Rough figures, taken from calculations and perturbed at random

approximate HSE06 run on 4H-SiC, complex of oxygen replacing a carbon atom and silicon substituting for carbon finished: binding energy of the +2 complex = -0.16 eV
approximate HSE06 run on alpha-quartz SiO2 (P3221), Hf on Si's site next to Sn on Si's site finished: binding energy (positive if they attract) (Hf_Si(0) + Sn_Si(0) + h⁺ → Hf_Si–Sn_Si(+1)) = 0.21 eV
approximate HSE06 run on monoclinic HfO2, titanium replacing a hafnium atom next to interstitial nitrogen (remark: Ti_Hf–N_i can rearrange into a lower defect; N_i can rearrange into a lower defect) finished: fixed-charge binding energy for Ti_Hf(0) + N_i(+2) → Ti_Hf–N_i(+2) = 0.32 eV